# Output of a DFT surrogate (not simulated directly)

Compound	Space group	Method	Bulk modulus [GPa]
ZrIr4Si6	Cmcm	ML-DFT-r2SCAN	216